{"formula": "amorphous Hf71Ni29 oxide", "xc": "ML-r²SCAN", "remark": "a learned potential made the glass", "static k value": 18.5}
{"formula": "amorphous Al41Hf35La24 oxide", "xc": "ML-r²SCAN", "remark": "a learned potential made the glass", "static k value": 16.4}
{"formula": "amorphous La49Si23Hf16Ti12 oxide", "xc": "ML-r²SCAN", "remark": "a learned potential made the glass", "static k value": 18.5}
{"formula": "amorphous aluminum yttrium boron oxynitride (Al0.74Y0.13B0.13O1.265N0.156)", "xc": "ML-r²SCAN", "remark": "a learned potential made the glass", "static k value": 9.5}
{"formula": "amorphous Hf0.64Nb0.36O2.18", "xc": "ML-r²SCAN", "remark": "a learned potential made the glass", "static k value": 20.3}
{"formula": "amorphous Te0.41Sb0.4In0.19", "xc": "ML-r²SCAN", "remark": "a learned potential made the glass", "static k value": 41.1}
{"formula": "amorphous silicon tantalum aluminum oxynitride (Si0.84Ta0.11Al0.05O0.643N0.925)", "xc": "ML-r²SCAN", "remark": "a learned potential made the glass", "static k value": 8.2}
{"formula": "amorphous Te0.58Sb0.27Ge0.15", "xc": "ML-r²SCAN", "remark": "a learned potential made the glass", "static k value": 41.8}